Values estimated by a neural network for real and hypothetical materials.

Within ML-r²SCAN, tetragonal CaHo3Al2Zn2Ga6Ge6 (P4mm) is found to have a plasma frequency of 4.6 eV.